Au(111)/ML WSSe (S side down) by ML-r2SCAN+rVV10 -> unrelaxed work of separation W_sep 0.6 J m⁻²